# Properties predicted by machine learning for materials that may not exist

VPt<sub>9</sub>Zn<sub>2</sub> in C2/c, No. 15
functional: ML-DFT (r2SCAN)
plasma frequency ω<sub>p</sub>: 3.37 eV

BaPt<sub>2</sub>CuV in I-4m2, No. 119
functional: ML-DFT (r2SCAN)
plasma frequency ω<sub>p</sub>: 2.44 eV

Er<sub>3</sub>Cu<sub>11</sub>B<sub>4</sub> in P6/mmm, No. 191
functional: ML-DFT (r2SCAN)
plasma frequency ω<sub>p</sub>: 4.00 eV

U2Zn4AgBi3 in P-4m2
functional: ML-r2SCAN+rVV10
plasma frequency ω<sub>p</sub>: 2.41 eV

Y<sub>3</sub>Hf<sub>4</sub>N<sub>8</sub> in C2/m, No. 12
functional: ML-DFT (r2SCAN)
plasma frequency ω<sub>p</sub>: 3.49 eV

BaCaPd<sub>8</sub>B<sub>2</sub> in P6/mmm, No. 191
functional: ML-DFT (r2SCAN)
plasma frequency ω<sub>p</sub>: 3.58 eV

Y<sub>24</sub>Mg<sub>7</sub>Zn<sub>16</sub>SnRh<sub>24</sub> in Pm, No. 6
functional: ML-DFT (r2SCAN)
plasma frequency ω<sub>p</sub>: 2.37 eV

LaRh2In3 in C2/m
functional: ML-DFT (r2SCAN)
plasma frequency ω<sub>p</sub>: 3.16 eV

Hf<sub>2</sub>Sc<sub>8</sub>VZn<sub>3</sub>Co<sub>2</sub> in Amm2, No. 38
functional: ML-DFT (r2SCAN)
plasma frequency ω<sub>p</sub>: 1.64 eV

FeRhLi<sub>2</sub> in I-4m2, No. 119
functional: ML-DFT (r2SCAN)
plasma frequency ω<sub>p</sub>: 4.69 eV

YSc<sub>2</sub>AuO in P4/mmm, No. 123
functional: ML-DFT (r2SCAN)
plasma frequency ω<sub>p</sub>: 2.92 eV

SrCaCu<sub>2</sub>P<sub>2</sub> in P-3m1, No. 164
functional: ML-DFT (r2SCAN)
plasma frequency ω<sub>p</sub>: 0.90 eV